# Predictions of a model fitted to DFT for possibly hypothetical materials

When C12H24Br2FeN24O6 [P-1] is calculated with ML-r²SCAN, the r2SCAN gap without SOC is 1.15 eV.
We ran ML-r²SCAN on MgS2 [Pa-3] and found that its r2SCAN gap without SOC is 2.81 eV.
We ran ML-r²SCAN on C19H15N2Ta [P-1] and found that its r2SCAN gap without SOC is 1.82 eV.
We ran ML-r²SCAN on Zn2Be7S8 [P-4m2] and found that its r2SCAN gap without SOC is 2.02 eV.
When Cs2NiS2 [Cmc21] is calculated with ML-r²SCAN, the r2SCAN gap without SOC is 1.10 eV.
When Cs2Ca2Hg3F12 [P213] is calculated with ML-r²SCAN, the r2SCAN gap without SOC is 2.88 eV.
We ran ML-r²SCAN on BaIr(AsO4)2 [P-3m1] and found that its r2SCAN gap without SOC is 0.38 eV.
We ran ML-r²SCAN on Fr3O4Pu [Imm2] and found that its r2SCAN gap without SOC is 1.41 eV.
When RaMoO4 [I41/a] is calculated with ML-r²SCAN, the r2SCAN gap without SOC is 4.64 eV.
When Cs2AuCl [Pm-3m] is calculated with ML-r²SCAN, the r2SCAN gap without SOC is 2.65 eV.
We ran ML-r²SCAN on K2CuBr3 [Imm2] and found that its r2SCAN gap without SOC is 2.18 eV.
When CdAg2SnBr6 [Pnma] is calculated with ML-r²SCAN, the r2SCAN gap without SOC is 2.46 eV.
When calcium orthostannate [Pbam] is calculated with ML-r²SCAN, the r2SCAN gap without SOC is 3.52 eV.
When Rb3Li2TcO6 [C2/m] is calculated with ML-r²SCAN, the r2SCAN gap without SOC is 1.89 eV.
We ran ML-r²SCAN on C20H13Br [R3] and found that its r2SCAN gap without SOC is 3.33 eV.
We ran ML-r²SCAN on NiSiSe3 [C2/m] and found that its r2SCAN gap without SOC is 1.00 eV.
We ran ML-r²SCAN on KHg(CN)2I [Cmcm] and found that its r2SCAN gap without SOC is 2.86 eV.
We ran ML-r²SCAN on Cs2(HF)(BF4)F [Cm] and found that its r2SCAN gap without SOC is 7.72 eV.
We ran ML-r²SCAN on LiBaAgGeS4 [I-4] and found that its r2SCAN gap without SOC is 1.82 eV.
When potassium hexafluorovanadate(V) [R-3m] is calculated with ML-r²SCAN, the r2SCAN gap without SOC is 3.53 eV.
When BaNa2SnTeS3 [P1] is calculated with ML-r²SCAN, the r2SCAN gap without SOC is 2.31 eV.
When Ag2CaGeSe2S2 [Fmm2] is calculated with ML-r²SCAN, the r2SCAN gap without SOC is 0.79 eV.
When Rb2SbB3O8 [Pmmm] is calculated with ML-r²SCAN, the r2SCAN gap without SOC is 4.08 eV.
We ran ML-r²SCAN on SrSc2SnO6 [R-3] and found that its r2SCAN gap without SOC is 4.66 eV.